Bi in the Cu matrix (T = 400 K); ML-r2SCAN; ΔG_seg (bulk → GB): -1.05 eV